Values estimated by a neural network for materials that may not exist (not simulated directly)

When Ba4Ru2PdMg (R-3m) is calculated with ML-DFT-r2SCAN, the interband ε2 (5 eV) is 2.8.
We ran ML-DFT-r2SCAN on the Ba-Zn-Y compound Ba2ZnY5 (Cmcm, orthorhombic) and found that its interband ε2 (5 eV) is 3.3.
When Tb2Sc4In4CoAu4 (Cm, monoclinic) is calculated with ML-DFT-r2SCAN, the interband ε2 (5 eV) is 7.8.
We ran ML-DFT-r2SCAN on the Ca-Ir-Ga-Sn compound Ca2Ir4Ga3Sn (P-4m2, tetragonal) and found that its interband ε2 (5 eV) is 5.2.
When AcS (actinium sulfide) (Fm-3m, cubic) is calculated with ML-r2SCAN+rVV10, the interband ε2 (5 eV) is 3.0.
When the Sr-Ni-Al compound SrNi6Al12 (R-3m, rhombohedral) is calculated with ML-DFT-r2SCAN, the interband ε2 (5 eV) is 7.5.
We ran ML-DFT-r2SCAN on Sc3ZnGa3Ge2 (scandium zinc gallium germanide) (P-62m, hexagonal) and found that its interband ε2 (5 eV) is 9.
When Sr4N3Al (Pmm2, orthorhombic) is calculated with ML-DFT-r2SCAN, the interband ε2 (5 eV) is 3.5.